Estimates from a network trained on simulations for real and hypothetical materials (not calculations):

Crystal & Space group & Case & Functional & Result \\
\hline
orthorhombic HfPtO4 & Cmmm, orthorhombic & (131) face & ML-RPBE & E_ads of H2O (RPBE) -1.50 eV \\
hexagonal Pd2Ge & P-62m, hexagonal & (11-21) face & ML-RPBE & E_ads of CH3 (RPBE) 0.96 eV \\
orthorhombic Sc2GeAs & Cmcm, orthorhombic & (010) face & an ML model of the study of adsorption in HSE06+D4 (starting from r²SCAN's structures) & adsorption energy of oxygen from HSE06 with the D4 dispersion correction -0.23 eV \\
tetragonal Ra2SnO4 & I4/mmm, tetragonal & (001) face & ML-RPBE & H adsorption energy (RPBE) 0.49 eV \\
tetragonal V8Ir & I4/mmm, tetragonal & (100) face & ML-r²SCAN & DFT-r2SCAN CO adsorption energy -3.40 eV \\
alpha-Pt2Si & - & (001) face & ML-RPBE & S adsorption energy (RPBE) -0.46 eV \\
PtPo7O16 & C2 & (201) surface & an ML model of the study of adsorption in HSE06+D4 (starting from r²SCAN's structures) & ΔE_ads(OH) at the HSE06-D4 level 1.25 eV \\
hexagonal PrIrTi & P-62m, hexagonal & (11-21) face & an ML model of the study of adsorption in HSE06+D4 (starting from r²SCAN's structures) & adsorption energy of hydrogen from HSE06 with the D4 dispersion correction -1.09 eV \\
hexagonal FeNb4Se8 & P63/mmc, hexagonal & (0001) face & ML-RPBE & N adsorption energy (RPBE) 1.20 eV \\
rhombohedral Cu2SrSiTe3Se & R-3, rhombohedral & (2-1-16) face & an ML model of the study of adsorption in HSE06 (starting from r²SCAN+rVV10's structures) & H adsorption energy (HSE06) 0.17 eV \\
Mg2Ir5PdB2 & P4/mbm & (201) surface & ML-RPBE & E_ads of OH (RPBE) -0.43 eV \\
cubic ZrB12 & Fm-3m, cubic & (331) face & ML-RPBE & O adsorption energy (RPBE) -1.32 eV \\
cubic HfPtPb & F-43m, cubic & (100) face & an ML model of the study of adsorption in HSE06 (starting from r²SCAN+rVV10's structures) & H adsorption energy (HSE06) -0.52 eV \\
Hf3Ru2 & I4/mmm & (001) surface & ML-RPBE & H adsorption energy (RPBE) -0.53 eV \\
cubic HfC & Fm-3m, cubic & (100) face & ML-RPBE & E_ads of CO (RPBE) -0.97 eV \\
trigonal Li3La5Al3Co3Si2 & P3m1, trigonal & (0001) face & ML-RPBE & H adsorption energy (RPBE) -0.54 eV \\
tetragonal Cu3MnS4 & I-42m, tetragonal & (100) face & ML-r²SCAN & DFT-r2SCAN CO adsorption energy -0.62 eV \\
orthorhombic YIrZn & Pnma, orthorhombic & (010) face & ML-r²SCAN & r²SCAN ΔE_ads(F) -2.45 eV \\
tetragonal Nb5W4 & I4/mmm, tetragonal & (110) face & ML-r²SCAN & r²SCAN ΔE_ads(H) -1.05 eV \\
BaSbTe2F & P-1 & (100) surface & an ML model of the study of adsorption in HSE06+D4 (starting from r²SCAN's structures) & ΔE_ads(OH) at the HSE06-D4 level 0.70 eV \\
In8Bi4As6O33 & P1 & (2-15) surface & an ML model of the study of adsorption in HSE06 (starting from r²SCAN's structures) & adsorption energy E_ads of OH calculated with the HSE06 hybrid functional 1.49 eV \\
BaBi6P3Pb3 & P63/mmc & (10-10) surface & an ML model of the study of adsorption in HSE06+D4 (starting from r²SCAN's structures) & adsorption energy of hydrogen from HSE06 with the D4 dispersion correction -0.15 eV \\
cubic SrGa2Pb & Fm-3m, cubic & (331) face & an ML model of the study of adsorption in HSE06 (starting from r²SCAN+rVV10's structures) & adsorption energy E_ads of CO calculated with the HSE06 hybrid functional -0.41 eV \\
orthorhombic TeMg & Cmcm, orthorhombic & (010) face & ML-RPBE & N adsorption energy (RPBE) 1.68 eV \\